Fe-Pt-Ga compound Fe5PtGa2 (I4/mmm)
functional: ML-r²SCAN
total DOS at the Fermi energy: 0.544 per eV per atom

molybdenum copper phosphide MoCu2P4 (Immm)
functional: ML-r²SCAN
Poisson's ratio: 0.268

palladium copper rhodium germanide Pd2CuRh4Ge3 (P-4m2)
functional: ML-r²SCAN
elastic modulus c11: 265 GPa

TeO3 (P6/mmm)
functional: ML-r²SCAN
Poisson's ratio: 0.211

Cs-La-Ta-Au compound Cs3La2Ta2Au5 (P4/mmm)
functional: ML-r²SCAN
Drude plasma energy (maximum over directions): 3.39 eV

lanthanum titanium selenide La3TiSe6 (Cmc2_1)
functional: ML-r²SCAN+rVV10 shifted to the HSE06 gap
photon energy hν at the 1 per micron onset of direct absorption: 1.65 eV

ZrInFe3Ge (R3)
functional: ML-PBEsol
ferromagnetic stabilization energy relative to the lowest competing magnetic order: 6 meV per magnetic atom

La-Al-Pt-Ag compound La2AlPt3Ag4 (P-4m2)
functional: ML-r²SCAN
DOS(E_F): 0.461 per eV per atom

ScZrW2Si2C (Cm)
functional: ML-r²SCAN
elastic modulus c12: 141 GPa

Pd-Ti-Ta compound Pd2TiTa6 (C2/m)
functional: ML-r²SCAN+rVV10
total DOS at the Fermi energy: 0.82 per eV per atom

YOs2Si2 (I4/mmm)
functional: ML-r²SCAN
visible light transmittance of a 10 nm film: 45.0 %

bismuth aluminum selenide BiAlSe3 (P4mm)
functional: ML-r²SCAN shifted to the HSE06 gap with spin–orbit coupling
long-wavelength refractive-index anisotropy: 0.32

thallium lithium niobium oxide TlLi4NbO5 (P-1)
functional: ML-r²SCAN
CB1–CB2 separation: 0.15 eV

Ca-Pt-Cu compound Ca3Pt7Cu2 (R-3m)
functional: ML-r²SCAN
V/N: 17.7 A^3/atom

titanite-type CaAlTaO5, Mn replacing Ta, Δμ at the growth limit of lowest defect ΔH_f
functional: ML-r²SCAN with HSE06 band edges
remark: further charges may be stable
energy of formation for net charge +2 with the electron chemical potential at the VBM: 0.98 eV

La-Co-Zn compound LaCo2Zn9 (I4_1/amd)
functional: ML-r²SCAN
E-modulus: 123 GPa

scandium chromium tungsten oxide Sc2CrW2O12 (Fmm2)
functional: ML-r²SCAN+rVV10
energy of cohesion: 6.33 eV per atom

Ag3Al(HPO4)(PO4)(OH) (P2_1)
functional: ML-r²SCAN
vibrational free energy at 100 K: 103.2 meV atom⁻¹

Pd-Mg-Sn compound PdMg2Sn (Cmmm)
functional: ML-r²SCAN
elastic modulus c12: 56 GPa

Au-Co compound Au4Co (Immm)
functional: ML-r²SCAN
Im ε_inter at ħω = 1.5 eV: 25.6

K12Mg3Fe2P12 (Pc)
functional: ML-r²SCAN
lower limit of lattice thermal conductivity: 0.619 W m-1 K-1

La-Ru compound La3Ru7 (P6_3/mcm), neutral vacancy on the La sublattice
functional: ML-r²SCAN
vacancy-induced change in total magnetic moment: 0.006 μ_B

Sc-Co-Sn compound ScCo4Sn6 (I-42m)
functional: ML-r²SCAN
energy of cohesion: 3.91 eV per atom

La3AgAu (Pnma)
functional: ML-r²SCAN
DOS(E_F): 0.90 per eV per atom